Estimates, from a fitted model

For each compound: ML-estimated band gap [eV]; ML-estimated elastic modulus E [GPa]; ML-estimated static dielectric constant
BiOBr0.55Cl0.45 = 2.9 64 43
Li6Mn3Fe2Se6O21 = 2.5 69 10
AgCa4(DyO3)3 = 4.3 145 17
ZnNiSO = 1.7 99 13
Cd3Te2I2 (No. 199) = 2.4 25.1 11
CsPb2Cl2.3Br2.7 = 4.0 20.8 23
MnPdF4 = 3.6 69 6.2
CuCSCl3O3 = 3.2 16.2 4.1
CsHo1.6Er0.4Ag3Te5 = 1.2 44.6 15
Sb2SeO2 = 1.5 68 120
Nd2Si3As4O3 = 1.4 87 18
Zn0.32Cd0.68Se = 1.9 52 9
Mg0.02Ba0.98O = 4.2 94 52
Sr2CuInBr3N2 = 1.8 60 11
K2Zn(GeTe3)2 = 1.0 23.5 11
KZnInSe3 (No. 63) = 2.4 34.2 10